Estimates, from a fitted model

Columns: ML-estimated C12 [GPa]; ML-estimated Debye θ [kelvins]; ML-estimated atomic volume Ω [Å³]; ML-estimated melting point [K]
Ag0.85Yb0.15 65 210 19.4 1138
Zr2Dy2O7 100 520 13.1 2547
Al0.24In0.56Co6.32W0.88 160 400 12.1 1470
Zn0.06Nb0.94PbO3 75 310 13.8 1379
Zn2C (Fm-3m) 50 520 11.7 1418
KMn2Tl2Cl7 16 170 28 712
TlGaCuTe3 20 170 28 907
Ag0.96Ru0.04 90 230 17.1 1131
TeCl6 4.8 140 30 284
In8Mn4Ce 33 230 21 1126
GaSm 40 280 25 1530
W5SnB2 170 370 13.4 2431
Hf0.8Y0.2O1.909 (Fm-3m) 110 460 12.0 2602
Mo0.06Ta0.94 (Im-3m) 160 260 17.9 3040
Ru0.9Pd0.1 180 500 13.7 2328
Nb0.33Mo0.67 180 370 16.6 2577
CdN2 53 290 15.1 934
ordered K0.5Rb0.5H 5.6 240 25 758
Al7MnZr4 58 450 17.6 1708
Cr0.49Fe0.51Si2 79 730 12.3 1518
MgYb2 (I4/mmm) 17 160 34 920
Mg3Y2P4 40 410 22 1849
Mn2Yb2S7 29 280 20 1304
SrIr3 140 200 18.1 1897